Predictions of a model fitted to DFT for possibly hypothetical materials

Within ML-DFT-r2SCAN, Lu$_{2}$SnC(10$\bar{1}$7) (R$\bar{3}$m) is found to have a surface energy per unit area of 1.3 J m⁻².
Within ML-DFT-r2SCAN, Be$_{2}$GaAsN$_{4}$(110) (I$\bar{4}$) is found to have a surface energy per unit area of 2.3 J m⁻².
GdInCl$_{6}$(201) (C2) was studied in ML-r²SCAN+rVV10, where its surface energy per unit area equals 0.2 J m⁻².
Within ML-DFT-r2SCAN, ScHfNiIr(100) (F$\bar{4}$3m) is found to have a surface energy per unit area of 2.2 J m⁻².
Within ML-DFT-r2SCAN, Pt$_{7}$Ag$_{9}$Ga$_{2}$(21$\bar{3}$0) (P3m1) is found to have a surface energy per unit area of 1.3 J m⁻².
Within ML-DFT-PBEsol, WU$_{3}$N$_{4}$(30$\bar{3}$1) (P6$_{3}$mc) is found to have a surface energy per unit area of 2.1 J m⁻².
Within ML-r²SCAN+rVV10, SnAg$_{2}$(001) (Cmcm) is found to have a surface energy per unit area of 0.8 J m⁻².
Within ML-DFT-r2SCAN, PdPt$_{2}$P$_{6}$(11$\bar{2}$) (P2$_{1}$/c) is found to have a surface energy per unit area of 1.5 J m⁻².
ZnCo(111) (Pm$\bar{3}$m) was studied in ML-DFT-r2SCAN, where its surface energy per unit area equals 1.8 J m⁻².
Within ML-r²SCAN+rVV10, the (1-10) surface of BeZr4Ta2Cl12 (P-1) is found to have a surface energy per unit area of 0.3 J m⁻².
Mg$_{2}$Cd$_{3}$TeSe$_{4}$(112) (I$\bar{4}$m2) was studied in ML-DFT-r2SCAN, where its surface energy per unit area equals 0.4 J m⁻².
The (100) surface of FeGe53 (F-43m) was studied in ML-DFT-r2SCAN, where its surface energy per unit area equals 1.1 J m⁻².